Estimated by a model fitted to DFT

Task: estimate the ML-predicted r²SCAN+rVV10 result for a film of MgGeN2(010) [Pna21] on CdP2(110) [Pna21].
Answer: work per unit area to separate the interface into two free surfaces 0.8 J/m²

Task: estimate the ML-predicted r²SCAN+rVV10 result for a film of IrO2(100) [P42/mnm] on Cu3TaSe4(110) [P-43m] (remark: this method failed a lab check: work of separation).
Answer: work per unit area to separate the interface into two free surfaces 1.4 J/m²

Q: What does ML-predicted r²SCAN+rVV10 give for Au(111)/KBr(110) (remark: this method failed a lab check: a work of adhesion's change between two substrates)?
A: The reversible work per unit area to separate the interface into two free surfaces is 0.5 J/m².

Task: estimate the ML-predicted r²SCAN+rVV10 result for Pm-3m SmRh(110) on Fm-3m Ag(100).
Answer: work per unit area to separate the interface into two free surfaces 2.3 J/m²

Task: estimate the ML-predicted r²SCAN+rVV10 result for a film of HfSi(210) [Pnma] on Ni5Ge3(110) [C2].
Answer: work per unit area to separate the interface into two free surfaces 2.8 J/m²

Task: estimate the ML-predicted r²SCAN+rVV10 result for a film of 4H SiC(11-20) on GdScO3(110) [Pnma].
Answer: work per unit area to separate the interface into two free surfaces 2.6 J/m²

Q: What does ML-predicted r²SCAN+rVV10 give for a film of Na3Sb(10-10) [P63/mmc] on V2MoO8(010) [Cmm2]?
A: The work per unit area to separate the interface into two free surfaces is 1.3 J/m².

Task: estimate the ML-predicted r²SCAN+rVV10 result for a film of SrP(10-10) [P-62m] on LaCuOS(001) [P4/nmm].
Answer: work per unit area to separate the interface into two free surfaces 1.8 J/m²